Machine-learning estimates, not calculations

Calculations on a cubic TmAu (110)/cubic Ta3Al2C (110) stack with surrogate r2SCAN+rVV10 yield a work of separation of 3.07 J/m². Calculations on a CuAu-type NbIr (101)/cubic AlSb (111)A stack with surrogate r2SCAN+rVV10 (remark: this method failed a lab check: work of separation) yield a work of separation of 2.58 J/m². With surrogate r2SCAN+rVV10, we obtain for Pnma PtGe(001) on R-3m Sr3V2O8(01-12) (remark: this method failed a lab check: work of separation) a work of separation of 0.97 J/m². With surrogate r2SCAN+rVV10, we obtain for F-43m BeS(110) on Fd-3m CoCr2O4(110) a work of separation of 1.62 J/m². With surrogate r2SCAN+rVV10, we obtain for a cubic TaC (100)/monoclinic Pb2O3 (100) stack (remark: this method failed a lab check: work of separation) a work of separation of 1.8 J/m². Calculations on a hexagonal Zr (0001)/cubic BaO (100) stack with surrogate r2SCAN+rVV10 (remark: this method failed a lab check: work of separation) yield a work of separation of 1.47 J/m². With surrogate r2SCAN+rVV10, we obtain for I4/mcm Ta5Ge3(110) on Fm-3m Co(111) a work of separation of 4.16 J/m². With surrogate r2SCAN+rVV10, we obtain for Bi(0001) on TiSi2(001) (C49 structure) (remark: this method has passed no lab check, and failed one on pairs that react) a work of separation of 0.76 J/m². With surrogate r2SCAN+rVV10, we obtain for P63mc ZnO(10-10) on Pnma Mg2SiO4(100) a work of separation of 1.44 J/m². Calculations on P6/mmm La10Si8O3(10-10) on Pmmn Cu3Sn(100) with surrogate r2SCAN+rVV10 yield a work of separation of 1.99 J/m². Calculations on a trigonal Ta2C (0001)/hexagonal Ta2AlC (0001) stack with surrogate r2SCAN+rVV10 yield a work of separation of 6.93 J/m². Calculations on a B2 PrCd (111)/hexagonal MoS2 (0001) stack with surrogate r2SCAN+rVV10 (remark: this method failed a lab check: work of separation) yield a work of separation of 1.38 J/m².